| Formula | Symmetry | Theory | Resistivity ρ at 300 K [micro-ohm cm] |
|---|---|---|---|
| TaCu2Ni3Mo4Se18 | P1 | ML-r2SCAN meta-GGA | 187 |
| IrTe5 | C2/m | ML-r2SCAN meta-GGA | 54 |
| rhombohedral EuNi2P2 | R32 | ML-GGA-PBEsol | 36.3 |
| rhombohedral FePtO2 | R-3m | ML-GGA-PBEsol | 7.6 |
| Sc6RhC4 | P4/m | ML-GGA-PBEsol | 53 |
| hexagonal YFe2Al | P6_3/mmc | ML-r2SCAN meta-GGA | 53 |
| La12YAl3 | P4/mmm | ML-r2SCAN meta-GGA | 146 |
| rhombohedral HfSe | R-3m | ML-GGA-PBEsol | 77 |